Estimates, from a fitted model

compound | ML-estimated bulk modulus [gigapascals]
AgS3O9: 23.2
Os0.3Pd0.7S2: 50.0
Be22Fe: 134
Eu2NiTeO6: 123
Pt0.92Pd0.08: 282
Cu(AsO3)2: 122
SbAuO4 (P21/c): 77
VCo: 199
CaSe2(SAs)2 (C2/c): 29.0
Ba2YbBi2: 31.5
Si2N: 94
BaKF3: 40.1
ErOI: 41.5
BaAs3: 35.5
CuCo7O12: 197
Er5AlH16N2O14: 75
TiNO: 195
BaMg3O4: 115
SrSe0.7Te0.3: 43.7
Li2Ce(PO4)2: 67
Mo3As5.7Te1.3: 131
NaInCr4O8: 179
Gd2Ti4O11: 157
BiSNO2: 50.0
HoTlSe2: 42.8
Gd4Ti3B2O15: 163
CrH11C3BrN6: 15.7
TmNO4 (I4_1/amd): 93
CeAg7Pt2: 109
Ba2GdCu3O7: 110
Ge(Mo3Se4)2: 55
Hf4Cu2N (Fd-3m): 168